(110) BaAg2GeS4 surface (space group I-42m), from the bulk band edges by ML-DFT-HSE06 => E_vac − E_CBM 3.1 eV